A fitted model's guesses for real and hypothetical materials (not first-principles results):

Ca₂YSe₃ (P-3m1) by ML-r2SCAN → magnetic moment per atom 0.000 μB per atom
Hg₃Mo (Pmmn) by ML-r2SCAN → magnetic moment per atom 0.000 μB per atom
Ni16Te31B (I-43m) by ML-r2SCAN → magnetic moment per atom 0.001 μB per atom
Y₂ZrSnPd₁₂Rh₂ (Cmme) by ML-r2SCAN → magnetic moment per atom 0.001 μB per atom